# Neural-network predictions for possibly hypothetical materials (not simulated directly)

| crystal | symmetry | case | method | remark | result |
|---|---|---|---|---|---|
| NbS₆ | C2/c, No. 15 | - | ML-r²SCAN shifted to the HSE06 gap | - | refractive index at long wavelengths 2.6 |
| Ba4CaTeO8 | Cmmm | - | ML-r²SCAN + spin-orbit coupling | - | r2SCAN gap with the coupling 3.4 eV |
| Cu2CdGeTe2S2 | C2 | Zn on Cu's site, in the growth that favours it most | ML-r²SCAN with HSE06 band edges | further charges may be stable | formation energy with Fermi level at valence band top (charge 0) 1.1 eV |
| LaRh3AlB | P6/mmm | - | ML-r2SCAN meta-GGA | - | daylight through a 10 nm film 27 % |
| C₁₂H₁₇BrN₄O | P1̄, No. 2 | - | ML-r²SCAN + spin-orbit coupling | - | valence spin splitting 0.0 meV |
| TcRb₂Br₄Cl₂ | I4/mmm, No. 139 | - | ML-r²SCAN+rVV10 | - | electron mass (in the ab plane) 2.6 m_e |
| Be₂SbAsS₂O₄ | P4₂/mmc, No. 131 | - | ML-HSE06 hybrid DFT | - | electronic polarisability 19 Å³ per formula unit |
| OsBrCl₃ | C2/m, No. 12 | - | ML-r²SCAN+D4 | - | lead of parallel spins over the best other order -22 meV per magnetic atom |
| TiV2 | Fd-3m | - | ML-r2SCAN meta-GGA | - | rms Fermi velocity 1.8 ×10⁵ m/s |
| Al₅FeO₉ | P2₁/c, No. 14 | - | ML-r2SCAN meta-GGA | - | mean longitudinal polar phonon 90 meV |
| Cr₄ZnNiSe₈ | F4̄3m, No. 216 | for T = 300 K | ML-r2SCAN meta-GGA | - | median lifetime (heat carriers) 36 ps |
| hexagonal ZnO(101̄0)/orthorhombic Rb₂PtS₂(001) heterojunction | - | - | ML-r²SCAN+rVV10 with HSE06 band edges | - | conduction offset (film less substrate) -2.0 eV |